These calculated values have been blurred a little, so none is exact

formula	system	theory	remark	+1/0 charge-state transition energy above the VBM [eV]
4H-SiC	first-neighbour pair formed by a single Ga atom replacing Si and one Mg atom in place of a host Si atom	approximate HSE06	at or just beyond a band edge in HSE06	-0.13